Estimates for ideal, clean interfaces

Calculations on a film of Ni3Se2(11-20) [R32] on GaSb(110) [F-43m] with surrogate r2SCAN+rVV10 (remark: this method failed a lab check: work of separation) yield a work of separation per unit area of 1.9 J/m2.
Calculations on NiAl(110) on Y2SiO5(001) (X2 oxyorthosilicate structure) with surrogate r2SCAN+rVV10 (remark: this method failed a lab check: a work of adhesion's change between two substrates) yield an interface separation energy of 1.08 J/m2.
Calculations on a film of Nb3B2(100) [P4/mbm] on SrMg(110) [Pm-3m] with surrogate r2SCAN+rVV10 yield a work of separation per unit area of 2.04 J/m2.
With surrogate r2SCAN+rVV10, we obtain for a film of BaTe(100) [Fm-3m] on Ba2NF(10-14) [R-3m] a work of separation per unit area of 0.49 J/m2.
With surrogate r2SCAN+rVV10, we obtain for a film of PbS(110) [Fm-3m] on CdSnP2(110) [I-42d] a work of separation per unit area of 0.98 J/m2.
Calculations on I4/mcm Ni2B(110) on P63/mmc NiAs(10-10) with surrogate r2SCAN+rVV10 yield a work of separation per unit area of 3.16 J/m2.
With surrogate r2SCAN+rVV10, we obtain for a film of NbAs(101) [I4_1md] on AlTaO4(010) [Pbcn] (remark: this method failed a lab check: work of separation) a work of separation per unit area of 1.15 J/m2.
With surrogate r2SCAN+rVV10, we obtain for a film of LiF(100) [Fm-3m] on SrS2(001) [I4/mcm] a work of separation per unit area of 0.2 J/m2.
Calculations on a film of AuSn(10-10) [P6_3/mmc] on Sr2ZnN2(001) [I4/mmm] with surrogate r2SCAN+rVV10 (remark: this method failed a lab check: work of separation) yield a work of separation per unit area of 0.87 J/m2.
With surrogate r2SCAN+rVV10, we obtain for a film of Ta2C(0001) [P-3m1] on Ge4As2Te7(0001) [R-3m] (remark: this method failed a lab check: work of separation) a work of separation per unit area of 2.19 J/m2.
With surrogate r2SCAN+rVV10, we obtain for a film of PtGe2(110) [Pnnm] on ThSe(100) [Fm-3m] a work of separation per unit area of 1.68 J/m2.
With surrogate r2SCAN+rVV10, we obtain for a film of Ni(111) [Fm-3m] on TaRuSb(110) [F-43m] (remark: this method failed a lab check: work of separation) a work of separation per unit area of 3.95 J/m2.
With surrogate r2SCAN+rVV10, we obtain for I4/mcm Nb5Si3(100) on Pna21 CdP2(010) (remark: this method failed a lab check: work of separation) a work of separation per unit area of 2.24 J/m2.
With surrogate r2SCAN+rVV10, we obtain for a film of TaSb2(001) [C2/m] on ZrNi3(10-10) [P6_3/mmc] a work of separation per unit area of 3.78 J/m2.
With surrogate r2SCAN+rVV10, we obtain for a film of Pd3S(110) [Cmcm] on La3TaO7(001) [Cmcm] (remark: this method failed a lab check: work of separation) a work of separation per unit area of 1.08 J/m2.
With surrogate r2SCAN+rVV10, we obtain for Pbcn Mo2C(101) on P63/mmc Ru2B3(10-12) a work of separation per unit area of 4.87 J/m2.
Calculations on a film of YSi2(10-10) [P6/mmm] on Cr5B3(001) [I4/mcm] with surrogate r2SCAN+rVV10 yield a work of separation per unit area of 4.29 J/m2.
Calculations on I4/mmm Rb2HgO2(001) on P63/mmc MoSe2(0001) with surrogate r2SCAN+rVV10 yield a work of separation per unit area of 0.26 J/m2.
With surrogate r2SCAN+rVV10, we obtain for Co(0001) deposited on NbN(110) (remark: this method has passed no lab check, and failed one on pairs that react) an interface separation energy of 3.79 J/m2.
With surrogate r2SCAN+rVV10, we obtain for a film of P(010) [Cmce] on RbCaF3(110) [Pm-3m] a work of separation per unit area of 0.31 J/m2.
With surrogate r2SCAN+rVV10, we obtain for a film of Ir(110) [Fm-3m] on Bi(0001) [R-3m] a work of separation per unit area of 2.67 J/m2.
With surrogate r2SCAN+rVV10, we obtain for a film of SrGa4(101) [I4/mmm] on LaSF(001) [P4/nmm] (remark: this method failed a lab check: work of separation) a work of separation per unit area of 0.75 J/m2.
Calculations on a film of Y2BiO2(001) [I4/mmm] on NdS2(010) [P2_1/c] with surrogate r2SCAN+rVV10 (remark: this method failed a lab check: work of separation) yield a work of separation per unit area of 2.36 J/m2.
With surrogate r2SCAN+rVV10, we obtain for a film of PtIn2(111) [Fm-3m] on YPt2(100) [Fd-3m] a work of separation per unit area of 2.45 J/m2.
Calculations on Fe(110) deposited on B-terminated MgB2(0001) with surrogate r2SCAN+rVV10 (remark: this method has passed no lab check, and failed one on pairs that react) yield an interface separation energy of 5.51 J/m2.
With surrogate r2SCAN+rVV10, we obtain for a film of YB4(001) [P4/mbm] on Cs2SnCl6(100) [Fm-3m] (remark: this method failed a lab check: work of separation) a work of separation per unit area of 0.65 J/m2.
With surrogate r2SCAN+rVV10, we obtain for a film of In(101) [I4/mmm] on PtAl(111) [P2_13] a work of separation per unit area of 2.54 J/m2.
Calculations on Pm-3m TmAu(111) on P4/nmm HfSiS(001) with surrogate r2SCAN+rVV10 yield a work of separation per unit area of 1.45 J/m2.
Calculations on CoAl(110) deposited on Ta-terminated tungsten carbide-type TaN(10−12) with surrogate r2SCAN+rVV10 (remark: this method has passed no lab check, and failed one on pairs that react) yield an interface separation energy of 3.72 J/m2.
With surrogate r2SCAN+rVV10, we obtain for a film of AuSn(10-11) [P6_3/mmc] on Cu2CdGeTe4(001) [I-42m] (remark: this method failed a lab check: work of separation) a work of separation per unit area of 0.84 J/m2.
With surrogate r2SCAN+rVV10, we obtain for a film of TiGe2(010) [Fddd] on In2Ge2O7(010) [C2/m] (remark: this method failed a lab check: work of separation) a work of separation per unit area of 1.54 J/m2.
With surrogate r2SCAN+rVV10, we obtain for a film of ScRh3(100) [Pm-3m] on Pd4Se(110) [P-42_1c] a work of separation per unit area of 3.65 J/m2.